Crystal	Space group	Theory	Result
orthorhombic PdCo14Al	Amm2	ML-r²SCAN	unscreened plasma frequency 5.15 eV
tetragonal Co3Ge	I4/mmm	ML-r²SCAN	unscreened plasma frequency 6.04 eV
tetragonal LaNiRhGaAs	P4/nmm	ML-r²SCAN	unscreened plasma frequency 3.67 eV
orthorhombic Ir3AgB2	Pmma	ML-r²SCAN	unscreened plasma frequency 5.27 eV
trigonal Sr3Zn3GaCoPt2	P-3	ML-r²SCAN	unscreened plasma frequency 2.74 eV
trigonal Ca14Mn7Co3Ir7Rh21	P3m1	ML-r²SCAN	unscreened plasma frequency 2.35 eV
monoclinic Ca3La16MgP20	P2/m	ML-r2SCAN+rVV10	unscreened plasma frequency 1.78 eV
trigonal YHfCu2Sn2	P-3m1	ML-r²SCAN	unscreened plasma frequency 3.47 eV
tetragonal La4PtCo3	P4/mmm	ML-r²SCAN	unscreened plasma frequency 3.24 eV
orthorhombic Y3ZnAg2	Ibam	ML-r²SCAN	unscreened plasma frequency 2.93 eV
tetragonal La5IrS4	I4/mmm	ML-r2SCAN, from the Fermi surface	⟨ωp⟩ 3.40 eV
TiMoB4	C2/m	ML-r²SCAN	unscreened plasma frequency 5.60 eV
cubic Nb3Cr2In	Fd-3m	ML-r²SCAN	unscreened plasma frequency 2.00 eV
hexagonal Sr4Sc3Ti9Si6	P-62m	ML-r²SCAN	unscreened plasma frequency 1.44 eV
tetragonal ZrPd4P2	P42/mnm	ML-r²SCAN	unscreened plasma frequency 3.39 eV
Sr3Pt8Sn	R3m	ML-r²SCAN	unscreened plasma frequency 3.37 eV
hexagonal RhIr2Zn3Ga3	P-62m	ML-r²SCAN	unscreened plasma frequency 5.29 eV
trigonal Ga8B16C3N9	P-3m1	ML-r2SCAN+rVV10	unscreened plasma frequency 3.04 eV
rhombohedral MgMnAl14	R-3m	ML-r²SCAN	unscreened plasma frequency 5.18 eV
tetragonal Al6Zn8In6Cu4Pd3	P4mm	ML-r²SCAN	unscreened plasma frequency 6.03 eV
triclinic Re4Al11	P-1	ML-r²SCAN	unscreened plasma frequency 2.17 eV
trigonal Sr3Mg4Mn2Ag	P-3	ML-r²SCAN	unscreened plasma frequency 2.76 eV
hexagonal Y9Ag8Ge2Sb4Au4	P-62m	ML-r²SCAN	unscreened plasma frequency 2.32 eV
tetragonal La2Sn3GeIr2	P4mm	ML-r²SCAN	unscreened plasma frequency 3.58 eV
orthorhombic Pd6CuAg2	Fmmm	ML-r²SCAN	unscreened plasma frequency 5.71 eV
Zr4Se5S	C2/m	ML-r2SCAN+rVV10, from the Fermi surface	⟨ωp⟩ 2.81 eV
hexagonal Sc2WZn6	P63/mmc	ML-r²SCAN	unscreened plasma frequency 3.12 eV
orthorhombic Yb2AlRu2	Immm	ML-r²SCAN	unscreened plasma frequency 3.28 eV
orthorhombic MgPd3Au2	Cmmm	ML-r²SCAN	unscreened plasma frequency 5.39 eV
Mo2Pt	I41/amd	ML-r²SCAN	unscreened plasma frequency 4.62 eV
NdCo9Al2	I41/amd	ML-r²SCAN	unscreened plasma frequency 3.03 eV
orthorhombic Ca12Y9Ho3Mg4Se32	Cmm2	ML-r2SCAN+rVV10	unscreened plasma frequency 2.18 eV